Approximate values from a learned model (not first-principles results):

Compound	Symmetry	System	Functional	Remark	Result
TiO2	#136	neutral V_{Ti}, Ti-rich conditions	ML-r2SCAN+U	-	formation enthalpy 13.97 eV
AgAlO2	#166	(01-12)-oriented surface	ML-RPBE	-	F adsorption energy (RPBE) 1.22 eV
Pr2NdN2Cl	#194	-	ML-HSE06	4f levels left out	estimated band gap Eg 0.00 eV
In2SrMg8	C2/m	-	ML-r2SCAN	-	B0 36.7 GPa
YSnBi3Te4F8	Pm	-	ML-r2SCAN	-	formation energy per atom -2.10 eV/atom
Sb-Te-Se glass (32 at.% Te and 25 at.% Se, balance Sb)	-	-	ML-r2SCAN+D3	a learned potential made the glass	estimated Eg excluding tail states 1.12 eV
Mg3ZnCdHg3Te8	#2	-	ML-r2SCAN+rVV10	-	formation energy per atom -0.55 eV/atom
Sr3Hf on amorphous Al2O3	-	-	ML-r2SCAN	a learned potential made the glass; this method failed a lab check	WF_eff 3.28 eV
CuAl2(110)/cubic ZnS(111)B, coincidence cell 3	-	-	ML-r2SCAN+rVV10 with HSE06 band edges	this method failed a lab check	electron Schottky barrier 1.40 eV
EuCo2C2	#139	(111)-oriented surface	ML-r2SCAN	-	vacuum work function 3.10 eV
CuPd(110) on GeO2(0001) (quartz structure)	-	-	ML-r2SCAN+rVV10 with HSE06 band edges	-	electron Schottky barrier 0.48 eV
AlxGa1−xAs (x = 0.3125)–Zn0.875Mg0.125Se0.75Te0.25 heterointerface (substrate: In0.25Ga0.75As(110))	-	-	ML-HSE06 + SOC	this method failed a lab check	Ev(Al0.3125Ga0.6875As) - Ev(Zn0.875Mg0.125Se0.75Te0.25) 0.57 eV
Ba3MoN4	#31	(120)-oriented surface	ML-RPBE	-	ΔE_NH* (RPBE) 0.67 eV
Ag2BeGeTeSe3	P-1	-	ML-r2SCAN	-	modulus of rigidity 17.4 GPa
MnSF2	#14	(100)-oriented surface	ML-r2SCAN	-	surface formation energy 0.21 J/m^2
Se5S	#13	(10-1)-oriented surface, from the bulk band edges	ML-r2SCAN	-	ionization potential (IP) 5.31 eV
Bi3In5S12	#12	Sn_{Bi}, growth conditions most conducive to defect formation	ML-r2SCAN with HSE06 band edges	further charges may be stable	formation energy ΔEf with the Fermi level at the center of the bandgap 0.41 eV
crystalline Cu3Y in contact with a-HfO2, with 7 O/nm² at the interface	-	-	ML-r2SCAN	a learned potential made the glass	work of adhesion Wad for rigid separation 3.65 J/m^2
NaLiC9N3	P-4m2	-	ML-r2SCAN	-	modulus of rigidity 57 GPa
crystalline TaAl in contact with a-Al2O3, with 2 O/nm² at the interface	-	-	ML-r2SCAN	a learned potential made the glass	work of adhesion Wad for rigid separation 2.40 J/m^2
NiZn contact to AlN(000-1)	-	-	ML-r2SCAN with HSE06 band edges	this method failed a lab check	electron Schottky barrier 3.15 eV
MgRh2Te4	#12	(100)-oriented surface	ML-RPBE	-	ΔE_HCOO* (RPBE) -0.90 eV
Sr21La6O26	#160	neutral V_{O}, O-rich conditions	ML-r2SCAN	-	formation enthalpy 6.72 eV
Ba3Bi(BSe3)3	R-3	at 300 K	ML-r2SCAN	-	κ_lat without phonon-isotope scattering 0.50 W/mK
InGa2AlAs4	#31	(100)-oriented surface	ML-r2SCAN	-	ionization potential (IP) 5.31 eV
amorphous SiO2/HfO2 with an oxide layer of 50% Na and 50% Te	-	-	ML-r2SCAN	a learned potential made the glass; this method failed a lab check; the HfO2 is largely crystalline	ΔVth -1.220 V
CdAl5Te8	F-43m	-	ML-r2SCAN	-	formation energy per atom -0.43 eV/atom
Li4HfTiO5	P42/mcm	(102) surface	ML-r2SCAN	-	ionization potential (IP) 2.02 eV
TaSe2/1L SnSe2 junction	-	-	ML-r2SCAN+rVV10	-	work of adhesion W_adh for rigid separation 0.24 J/m^2
Li16Zn7CdSn8S32	#12	-	ML-r2SCANh	-	estimated band gap Eg 2.82 eV
CuPt2InS4	#121	Pt_{In}, growth conditions most conducive to defect formation	ML-r2SCAN with HSE06 band edges	further charges may be stable	formation energy ΔEf with the Fermi level at the center of the bandgap 1.33 eV
PtSn4 on diamond(110)	-	-	ML-r2SCAN with HSE06 band edges	this method failed a lab check	electron Schottky barrier 4.19 eV